Output of a DFT surrogate for real and hypothetical materials.

| Formula | Symmetry | Functional | Result |
|---|---|---|---|
| Ac-Zr-Pd compound Ac2ZrPd9 | P4/mmm | ML-r2SCAN | CIE L* 78.5 |
| Ca4BeLa8O17 | C2 | ML-r²SCAN+U | net magnetic moment μ 0.000 μB/atom |
| Ni-Zr-Ce compound Ni2ZrCe | Fm-3m | ML-r2SCAN | interband contribution to ε2 at 2 eV 18.2 |
| cesium manganese tin telluride (Cs2MnSnTe4) | I-4 | ML-r²SCAN+rVV10 shifted to the HSE06 gap | refractive index n in the crystallographic c direction at λ = 589 nm 2.90 |
| calcium copper silicide (CaCuSi2) | Cmcm | ML-r2SCAN | 400–700 nm absorption cross section per volume of a sphere in water in the small-particle limit 15.2 μm²/μm³ |
| HgGaSeCl | P3m1 | ML-r2SCAN | r2SCAN band gap without spin-orbit coupling 1.47 eV |
| Ba-Lu-Pt compound BaLu2Pt9 | R-3m | ML-r2SCAN | longitudinal elastic wave velocity (vl) 3.92 km/s |
| yttrium mercury oxide (Y2HgO4) | C2/m | ML-r2SCAN | polaronic electron mass 2.58 m₀ |
| CaCrCl3 | P-1 | ML-r²SCAN+U+rVV10 | DFT+SOC formation energy -1.96 eV per atom |
| Ta-Ti compound TaTi2 | P42/mmc | ML-r2SCAN | N(EF) 1.10 per eV per atom |
| La2B3Ir2Rh | P2/m | ML-r2SCAN | 400–700 nm absorption cross section per volume of a sphere in water in the small-particle limit 13.0 μm²/μm³ |
| C7H6Cl2O3S | Cm | ML-r²SCAN + SOC | spin-splitting energy ΔE (CB) 0.1 meV |